# Predictions of a model fitted to DFT (not simulated directly)

ML-HSE06 hybrid DFT gives GeS (space group Pmn21) an estimated band gap of 1.45 eV.
an ML model of a learned potential gives amorphous As44Ge12S44 a density of 3.34 g/cm³.